ML-DFT (r2SCAN) predicts that an isolated Mg solute atom in Zr (space group No. 191) has a heat of solution from its element of 0.3 eV. ML-r2SCAN on a learned potential's paths gives v_{Ba} migration in Ba2Ta6O15(SeO3)2 (space group No. 12) (ion charge: 2, path: the easiest) a migration barrier of 2.7 eV. ML-r2SCAN+U gives Sr3Co3B6CO18 (space group No. 10) (remark: without LO-TO splitting) a highest zone-center phonon frequency of 1584 cm⁻¹. ML-DFT (r2SCAN) predicts that the (210) face of Na3TaO4 (space group No. 31) has a surface energy of 0.4 J/m². ML-r2SCAN+U+rVV10 predicts that Ni3SeClO4 (space group No. 59) (at a temperature of 300 K) has an isotopically pure lattice thermal conductivity of 7 W/(m K). ML-DFT (r2SCAN) predicts that CsZnGaSi3P6 (space group P21/m) has a mean linear thermal expansion at 300 K of 9 ppm/K. ML-r2SCAN+rVV10 predicts that amorphous Si47Pd38H15 at 2.403 g/cm³ (remark: a learned potential made the glass) has a formation energy of -0.1 eV/atom. ML-r2SCAN+rVV10 predicts that P-31c Ti6O(10-10) on F-43m ScPdSb(110) (remark: this method failed a lab check) has a work of separation of 2.7 J/m².